Surrogate-model predictions

Q: What does ML-r²SCAN+rVV10 give for P-43m Cu3TaSe4(110) on Fm-3m NaCl(100)?
A: The ideal work of separation is 0.36 J/m².

Task: estimate the ML-r²SCAN+rVV10 result for C2/m CuAl(001) on Pm-3m VRh3(100).
Answer: ideal work of separation 4.24 J/m²

Q: What does ML-r²SCAN+rVV10 give for BN(110) (F4̄3m) on KHoS₂(0001) (R3̄m)?
A: The ideal work of separation is 0.34 J/m².

Task: estimate the ML-r²SCAN+rVV10 result for InGaAs₂(001) (P4̄m2) [zincblende (100)] on Cu₃TaSe₄(110) (P4̄3m).
Answer: ideal work of separation 0.61 J/m²

Q: What does ML-r²SCAN+rVV10 give for Fddd RuAl2(111) on P-4m2 AlGaAs2(100) [zincblende (110)]?
A: The ideal work of separation is 1.64 J/m².

Q: What does ML-r²SCAN+rVV10 give for MgGeN₂(100) (Pna2₁) on GeAsSe(001) (Pnna)?
A: The ideal work of separation is 0.46 J/m².

Task: estimate the ML-r²SCAN+rVV10 result for Ge₄As₂Te₇(0001) (R3̄m) on Cs₂PbCl₆(110) (Fm3̄m).
Answer: ideal work of separation 0.29 J/m²

Task: estimate the ML-r²SCAN+rVV10 result for Ni₂Si(001) (Pnma) on NbTe₂(201̄) (C2/m).
Answer: ideal work of separation 1.31 J/m²

Task: estimate the ML-r²SCAN+rVV10 result for Pnma NiSi(001) on P42/mnm TiO2(100) (remark: this method failed a lab check: work of separation).
Answer: ideal work of separation 1.3 J/m²

Q: What does ML-r²SCAN+rVV10 give for NbIr(101) (P4/mmm) on IrSi(011) (Pnma)?
A: The ideal work of separation is 3.81 J/m².

Q: What does ML-r²SCAN+rVV10 give for VTc(100) (Pm3̄m) on MoN(101̄1) (P6₃mc)?
A: The ideal work of separation is 5.13 J/m².

Q: What does ML-r²SCAN+rVV10 give for Pm-3n V3Si(110) on Fm-3m Ca(100)?
A: The ideal work of separation is 2.24 J/m².

Q: What does ML-r²SCAN+rVV10 give for BN(0001) (P6₃/mmc) on Li₂CeP₂(0001) (P3̄m1)?
A: The ideal work of separation is 0.37 J/m².

Task: estimate the ML-r²SCAN+rVV10 result for NdSb(100) (Fm3̄m) on BaMg₂As₂(101̄1) (P3̄m1) (remark: this method failed a lab check: work of separation).
Answer: ideal work of separation 0.77 J/m²

Q: What does ML-r²SCAN+rVV10 give for Ta₂Ni(110) (I4/mcm) on LiGa(111) (Fd3̄m)?
A: The ideal work of separation is 2.95 J/m².

Task: estimate the ML-r²SCAN+rVV10 result for Nb₅Te₄(100) (I4/m) on LiCl(100) (Fm3̄m) (remark: this method failed a lab check: work of separation).
Answer: ideal work of separation 0.13 J/m²

Q: What does ML-r²SCAN+rVV10 give for Pd₃B(110) (Pnma) on Os(101̄1) (P6₃/mmc)?
A: The ideal work of separation is 4.64 J/m².

Task: estimate the ML-r²SCAN+rVV10 result for Ag₂BaS₂(0001) (P3̄m1) on CdP₂(100) (Pna2₁).
Answer: ideal work of separation 0.77 J/m²

Task: estimate the ML-r²SCAN+rVV10 result for Pm-3m SrZrO3(110) on I-4 ZnAl2Te4(100).
Answer: ideal work of separation 0.29 J/m²

Q: What does ML-r²SCAN+rVV10 give for R-3 NaBiO3(0001) on P-3m1 La2O2Se(0001)?
A: The ideal work of separation is 0.63 J/m².

Task: estimate the ML-r²SCAN+rVV10 result for WSi₂(110) (I4/mmm) on CaI₂(0001) (P3̄m1) (remark: this method failed a lab check: work of separation).
Answer: ideal work of separation 0.54 J/m²

Task: estimate the ML-r²SCAN+rVV10 result for CoGe(001) (C2/m) on AuZn(100) (Pm3̄m).
Answer: ideal work of separation 3.12 J/m²

Q: What does ML-r²SCAN+rVV10 give for Ir₃Ge₇(100) (Im3̄m) on ScPtSb(100) (F4̄3m) (remark: this method failed a lab check: work of separation)?
A: The ideal work of separation is 2.17 J/m².

Task: estimate the ML-r²SCAN+rVV10 result for AuSn₄(010) (Ccce) on GeS(100) (Pnma) (remark: this method failed a lab check: work of separation).
Answer: ideal work of separation 0.43 J/m²